Y8AsP4S3 in C2/m
functional: ML-PBEsol
shear modulus: 62 GPa

LaGe on AlGaN2(000-1)
functional: ML-r2SCAN with HSE06 band edges
remark: this method failed a lab check
electron barrier: 2.16 eV

NaPtZn$_2$Zr$_4$ in #123
functional: ML-r2SCAN
phonon-limited resistivity at 300 K: 68 μΩ cm

Si(110) with a Cr overlayer, with Sb segregation
functional: ML-r2SCAN
interface energy: 1.09 J/m²

(110) Mg$_4$Ni surface in #87
functional: ML-r2SCAN
surface energy: 0.86 J/m2

Zr$_5$Si$_3$(0001)/TlSbTe$_2$(10$\bar{1}$4) interface
functional: ML-r2SCAN+rVV10 with HSE06 band edges
remark: this method failed a lab check
electron barrier: 0.01 eV

ordered CsLi$_{0.5}$Rb$_{0.5}$F$_3$ in #166
functional: ML-HSE06
predicted band gap: 2.61 eV

TlBr(110) with a MgO(100) overlayer
functional: ML-r2SCAN+rVV10
remark: this method failed a lab check
work of separation: 0.38 J/m²

amorphous Si40Al36Zr24 oxynitride with 5% N
functional: an ML model of a learned potential
density: 3.21 g/cm³

junction between Cd$_{0.625}$Mg$_{0.375}$Se$_{0.875}$Te$_{0.125}$ and InP, (001) orientation, at the in-plane lattice constant of In$_{0.125}$Ga$_{0.875}$Sb
functional: ML-HSE06 with spin–orbit coupling
remark: this method failed a lab check
electron barrier from the first layer into the second: -0.27 eV

TiCdSnHgO$_6$ in #2
functional: ML-r2SCAN
static permittivity: 32.3

Ir2Si in I4/mmm, (110) surface
functional: ML-PBEsol
work function: 5.24 eV